Estimates, from a fitted model

# ML-estimated ion-clamped dielectric constant
S8SiV4 = 11.3